compound & method & remark & result \\
\hline
non-crystalline Ca$_{0.55}$Si$_{0.45}$O$_{1.45}$ & ML-HSE06 hybrid DFT & a learned potential made the glass & estimated band gap including tail states 5.4 eV \\
non-crystalline Cd$_{25}$Ge$_{10}$Se$_{60}$Si$_5$ & ML-HSE06 hybrid DFT & a learned potential made the glass & estimated electronic band gap ignoring tail states 2.4 eV \\
non-crystalline Al$_{0.61}$Ta$_{0.31}$Mg$_{0.08}$O$_{1.77}$ & ML-HSE06 hybrid DFT & a learned potential made the glass & estimated band gap including tail states 5.0 eV \\
amorphous Si47Se53 & ML-HSE06 hybrid DFT & a learned potential made the glass & estimated electronic band gap ignoring tail states 2.5 eV \\
amorphous Sb22Ge8Se37S33 & ML-r2SCAN+D3 & a learned potential made the glass & estimated electronic band gap ignoring tail states 1.5 eV \\
non-crystalline Al$_{0.53}$Ga$_{0.47}$O$_x$N$_y$ (N/(N+O) = 0.33) & ML-HSE06 hybrid DFT & a learned potential made the glass & estimated band gap including tail states 3.5 eV \\
non-crystalline As$_{43}$S$_5$Si$_{18}$Te$_{34}$ & ML-r2SCAN+D3 & a learned potential made the glass & estimated electronic band gap ignoring tail states 1.3 eV \\
non-crystalline S$_{15}$Se$_{75}$Si$_{10}$ & ML-HSE06 hybrid DFT & a learned potential made the glass & estimated electronic band gap ignoring tail states 2.5 eV \\
non-crystalline Si$_{0.54}$Ta$_{0.36}$Sr$_{0.1}$O$_{2.08}$ & ML-r2SCAN meta-GGA & a learned potential made the glass & estimated band gap including tail states 4.0 eV \\
non-crystalline Si$_{0.68}$Y$_{0.27}$Al$_{0.05}$O$_x$N$_y$ (N/(N+O) = 0.23) & ML-r2SCAN meta-GGA & a learned potential made the glass & estimated band gap including tail states 3.8 eV \\
amorphous Ta77Si23 oxide & ML-r2SCAN meta-GGA & a learned potential made the glass & estimated band gap including tail states 3.7 eV \\
non-crystalline Y$_{0.42}$Si$_{0.26}$Ti$_{0.16}$Al$_{0.16}$O$_{1.71}$ & ML-HSE06 hybrid DFT & a learned potential made the glass & estimated band gap including tail states 4.7 eV \\
amorphous Si78La18Mg4 oxynitride with 36% N & ML-r2SCAN meta-GGA & a learned potential made the glass & estimated band gap including tail states 3.3 eV \\
non-crystalline Si$_{0.71}$Al$_{0.29}$O$_x$N$_y$ (N/(N+O) = 0.34) & ML-HSE06 hybrid DFT & a learned potential made the glass & estimated band gap including tail states 4.7 eV \\
non-crystalline La$_{0.49}$Y$_{0.42}$Ge$_{0.09}$O$_{1.545}$ & ML-r2SCAN meta-GGA & a learned potential made the glass & estimated band gap including tail states 3.8 eV \\
non-crystalline Si$_{0.72}$Y$_{0.2}$Ti$_{0.08}$O$_x$N$_y$ (N/(N+O) = 0.38) & ML-r2SCAN meta-GGA & a learned potential made the glass & estimated band gap including tail states 2.4 eV \\
non-crystalline Al$_{0.55}$Si$_{0.34}$La$_{0.11}$O$_{1.67}$ & ML-HSE06 hybrid DFT & a learned potential made the glass & estimated band gap including tail states 5.5 eV \\
non-crystalline As$_{16}$Ge$_{16}$Se$_{68}$ & ML-HSE06 hybrid DFT & a learned potential made the glass & estimated electronic band gap ignoring tail states 2.4 eV \\
amorphous As75Ta19Sc6 oxynitride with 37% N & ML-r2SCAN meta-GGA & a learned potential made the glass & estimated band gap including tail states 2.3 eV \\
non-crystalline La$_{0.85}$Si$_{0.12}$Ti$_{0.03}$O$_x$N$_y$ (N/(N+O) = 0.4) & ML-r2SCAN meta-GGA & a learned potential made the glass & estimated band gap including tail states 2.4 eV \\
non-crystalline Si$_{0.74}$Sr$_{0.19}$Sc$_{0.07}$O$_x$N$_y$ (N/(N+O) = 0.35) & ML-HSE06 hybrid DFT & a learned potential made the glass & estimated band gap including tail states 4.3 eV \\
non-crystalline Si$_{0.83}$Y$_{0.12}$Sr$_{0.05}$O$_{1.89}$ & ML-r2SCAN meta-GGA & a learned potential made the glass & estimated band gap including tail states 4.7 eV \\
non-crystalline Al$_8$Ge$_{39}$Sb$_{18}$Se$_{24}$Te$_{11}$ & ML-r2SCAN+D3 & a learned potential made the glass & estimated electronic band gap ignoring tail states 1.2 eV \\
amorphous As94Mg6 oxynitride with 6% N & ML-r2SCAN meta-GGA & a learned potential made the glass & estimated band gap including tail states 2.9 eV \\
amorphous Sb10Ge8Se71S11 & ML-r2SCAN+D3 & a learned potential made the glass & estimated electronic band gap ignoring tail states 1.5 eV \\
non-crystalline As$_{14}$Sb$_{23}$Se$_{63}$ & ML-HSE06 hybrid DFT & a learned potential made the glass & estimated electronic band gap ignoring tail states 1.8 eV \\
amorphous Ge25Sb58S17 & ML-HSE06 hybrid DFT & a learned potential made the glass & estimated electronic band gap ignoring tail states 1.3 eV \\
non-crystalline As$_{13}$Ge$_{22}$S$_{16}$Se$_{12}$Te$_{37}$ & ML-r2SCAN+D3 & a learned potential made the glass & estimated electronic band gap ignoring tail states 1.2 eV \\
non-crystalline Ge$_{29}$S$_{41}$Se$_{18}$Si$_{12}$ & ML-r2SCAN+D3 & a learned potential made the glass & estimated electronic band gap ignoring tail states 2.1 eV \\
amorphous As14Sb12S39Se35 & ML-HSE06 hybrid DFT & a learned potential made the glass & estimated electronic band gap ignoring tail states 2.1 eV \\
non-crystalline Si$_{0.83}$La$_{0.17}$O$_x$N$_y$ (N/(N+O) = 0.2) & ML-HSE06 hybrid DFT & a learned potential made the glass & estimated band gap including tail states 4.7 eV \\
non-crystalline Al$_{0.38}$Si$_{0.33}$Y$_{0.21}$Ti$_{0.08}$O$_{1.705}$ & ML-r2SCAN meta-GGA & a learned potential made the glass & estimated band gap including tail states 3.5 eV \\